Values estimated by a neural network for real and hypothetical materials (not first-principles results).

[ML-r2SCAN with HSE06 band edges] triclinic Cu2WO4 in P-1, no. 2, Mg_Cu center, in the growth limit that most favours this defect (remark: further charges may be stable): formation energy with Fermi level in mid gap = 1.5 eV
[an ML model of a dielectric-dependent hybrid + SOC] PbGeO3/PbTiO3 on La0.5Bi0.5AlO3(001) (remark: this method failed a lab check): hole barrier from the first layer into the second = -0.4 eV
[ML-hybrid DFT (HSE06)] orthorhombic Zn3TiO5 in Pmn21, no. 31, (110) surface plane, from the bulk band edges: ionization potential = 7.2 eV
[ML-DFT (r2SCAN)] cubic Sc6ZrIn in Fm-3m, no. 225: shear modulus = 33 GPa
[ML-r2SCAN+rVV10 with HSE06 band edges] SrTm2S4 in Pnma, interstitial S (remark: further charges may be stable; 4f levels left out): transition level above valence band (+1/0) = 0.4 eV
[ML-DFT (r2SCAN)] amorphous Ge51La49 oxynitride with 22% N (remark: a learned potential made the glass): formation energy = -2.5 eV/atom
[ML-r2SCAN+U] orthorhombic Ca3Co2O7 in Cmc21, no. 36: bulk modulus = 150 GPa
[ML-DFT (r2SCAN)] tetragonal La2SnSb2Se3 in P4/nmm, no. 129: shear modulus = 31 GPa